Output of a DFT surrogate for known or invented materials (not calculations):

Calculations on the Os3Hf–a-ZrO2 interface, interfacial oxygen 7 nm⁻² with ML-DFT-r2SCAN (remark: a learned potential made the glass) yield a rigid work of separation of 3.50 J/m². With ML-DFT-r2SCAN, we obtain for the Sb–a-ZrO2 interface, interfacial oxygen 7 nm⁻² (remark: a learned potential made the glass) a rigid work of separation of 2.35 J/m². With ML-DFT-r2SCAN, we obtain for the crystalline TaTc–a-HfSiO4 interface (remark: a learned potential made the glass) a rigid work of separation of 2.12 J/m². With ML-DFT-r2SCAN, we obtain for the Ba3Lu–a-Al2O3 interface (remark: a learned potential made the glass) a rigid work of separation of 2.71 J/m². Calculations on TiPt on amorphous Al2O3 with ML-DFT-r2SCAN (remark: a learned potential made the glass) yield a rigid work of separation of 2.74 J/m². With ML-DFT-r2SCAN, we obtain for the crystalline Ti3Tl–a-Al2O3 interface (remark: a learned potential made the glass) a rigid work of separation of 2.95 J/m². With ML-DFT-r2SCAN, we obtain for largely disordered Tc3Pb on amorphous HfSiO4 with 4.5 O/nm² between them (remark: a learned potential made the glass) a rigid work of separation of 1.35 J/m². Calculations on the W3Zn–a-HfO2 interface, interfacial oxygen 7 nm⁻² with ML-DFT-r2SCAN (remark: a learned potential made the glass) yield a rigid work of separation of 2.82 J/m². With ML-DFT-r2SCAN, we obtain for PdSb on amorphous SiO2 (remark: a learned potential made the glass) a rigid work of separation of 0.04 J/m². Calculations on Tl3Sr on amorphous ZrO2 with 4.5 O/nm² between them with ML-DFT-r2SCAN (remark: a learned potential made the glass) yield a rigid work of separation of 2.80 J/m². With ML-DFT-r2SCAN, we obtain for crystalline HfTi on amorphous ZrO2 with 4.5 O/nm² between them (remark: a learned potential made the glass) a rigid work of separation of 4.12 J/m². With ML-DFT-r2SCAN, we obtain for the crystalline Nb3Ca–a-SiO2 interface (remark: a learned potential made the glass) a rigid work of separation of 3.01 J/m². With ML-DFT-r2SCAN, we obtain for the crystalline Pt3Mo–a-ZrO2 interface (remark: a learned potential made the glass) a rigid work of separation of 2.38 J/m². Calculations on the crystalline Zn3Ru–a-HfSiO4 interface with ML-DFT-r2SCAN (remark: a learned potential made the glass) yield a rigid work of separation of 0.75 J/m². With ML-DFT-r2SCAN, we obtain for the crystalline PtRu–a-ZrO2 interface (remark: a learned potential made the glass) a rigid work of separation of 1.59 J/m². With ML-DFT-r2SCAN, we obtain for the Zr3Mo–a-SiO2 interface (remark: a learned potential made the glass) a rigid work of separation of 2.97 J/m². With ML-DFT-r2SCAN, we obtain for the Ru3Mn–a-SiO2 interface (remark: a learned potential made the glass) a rigid work of separation of 0.94 J/m². With ML-DFT-r2SCAN, we obtain for the Zn3Ru–a-SiO2 interface (remark: a learned potential made the glass) a rigid work of separation of 0.32 J/m². Calculations on crystalline TaW on amorphous ZrO2 with ML-DFT-r2SCAN (remark: a learned potential made the glass) yield a rigid work of separation of 3.58 J/m². Calculations on the largely disordered AlCd–a-ZrO2 interface with ML-DFT-r2SCAN (remark: a learned potential made the glass) yield a rigid work of separation of 1.89 J/m². Calculations on Ir3La on amorphous Al2O3 with ML-DFT-r2SCAN (remark: a learned potential made the glass) yield a rigid work of separation of 1.98 J/m². With ML-DFT-r2SCAN, we obtain for Mg3Re on amorphous ZrO2 (remark: a learned potential made the glass) a rigid work of separation of 2.04 J/m². With ML-DFT-r2SCAN, we obtain for the NiPd–a-HfO2 interface, interfacial oxygen 2 nm⁻² (remark: a learned potential made the glass) a rigid work of separation of 2.04 J/m². Calculations on the crystalline W3AlC4–a-HfSiO4 interface with ML-DFT-r2SCAN (remark: a learned potential made the glass) yield a rigid work of separation of 1.13 J/m².